Rough figures, taken from calculations and perturbed at random.

Checked the approximate HSE06 hybrid DFT transition level above valence band (+2/+1) for the F-vacancy pair (F_O–V_Ti) in anatase titanium dioxide (remark: the host may rearrange around F_O–v_Ti(+2); the host may rearrange around F_O–v_Ti(+1)) and got about 0.9 eV.
Approximate r2SCAN meta-GGA puts the transition level above valence band (+4/+2) for O on C's site next to a vacancy of C in 4H-SiC (P63mc) at 0.23 eV.
The approximate HSE06 hybrid DFT value of the transition level above valence band (0/-2) for the La-Sc pair (La_Zr–Sc_Zr) in m-zirconia (remark: the host may rearrange around La_Zr–Sc_Zr(0)) is 1.08 eV.
Applied to N on O's site in rutile SnO2 (P42/mnm) (remark: N_O(+5) can rearrange into a lower defect; N_O(+5) may not be converged; N_O(+4) may not be converged; the host may rearrange around N_O(+4); the host may rearrange around N_O(+5)), approximate HSE06 hybrid DFT gives the transition level above valence band (+5/+4) as about 0.2 eV.
The approximate r2SCAN meta-GGA number for the transition level above valence band (0/-1) of B on C's site next to S on C's site in C (Fd-3m) is 4.9 eV.
The value we adopt for the approximate PBE0 transition level above valence band (0/-1) of C on O's site next to Y on Zr's site in monoclinic ZrO2 (P21/c) is about 4.34 eV.
The approximate HSE06 hybrid DFT transition level above valence band (+1/0) for the F-Zn pair (F_O–Zn_Al) in sapphire (alumina) is 0.65 eV.
Going by approximate HSE06 hybrid DFT, the transition level above valence band (+2/+1) for the Ca-Cl pair (Ca_Zr–Cl_O) in monoclinic zirconia (remark: the host may rearrange around Ca_Zr–Cl_O(+2); a lower state of Ca_Zr–Cl_O(+2) may be missing; the host may rearrange around Ca_Zr–Cl_O(+1)) should be about 0.69 eV.
As for the N-N pair (N_O–N_O) in IGZO (P2/m, chemically ordered alloy), the transition level above valence band (-1/-2) with approximate r2SCAN meta-GGA comes out at about 1.21 eV.
What does approximate HSE06 hybrid DFT give for the transition level above valence band (+6/+4) of the C-C pair (C_O–C_O) in beta-gallium oxide (C2/m) (remark: C_O–C_O(+6) may not be converged; C_O–C_O(+4) may not be converged; the host may rearrange around C_O–C_O(+4); the host may rearrange around C_O–C_O(+6))? about 0.30 eV.
When the N-Ti pair (N_O–Ti_Hf) in zircon-type hafnium silicate is treated with approximate PBE0, the transition level above valence band (+3/+2) is 1.52 eV.
The approximate HSE06 hybrid DFT functional places the transition level above valence band (-1/-2) for the O-O pair (O_N–O_N) in hexagonal boron nitride (remark: the host may rearrange around O_N–O_N(-2)) at 5.1 eV.
If approximate PBE0 is used for C on O's site next to N on O's site in alpha-Al2O3 (R-3c), the resulting transition level above valence band (0/-1) is 4.35 eV.
Using approximate r2SCAN meta-GGA, we find that the transition level above valence band (+3/0) for C on O's site next to Mg on In's site in bixbyite In2O3 (Ia-3) (remark: C_O–Mg_In(+3) has rearranged away from the named sites; at or just beyond a band edge in HSE06) is about 1.82 eV.
If you need the transition level above valence band (+1/-2) for a vacancy of O next to a vacancy of Si in HfSiO4 (I41/amd) (remark: the host may rearrange around v_O–v_Si(+1); v_O–v_Si can rearrange into a lower defect), approximate HSE06 hybrid DFT gives about 2.74 eV.
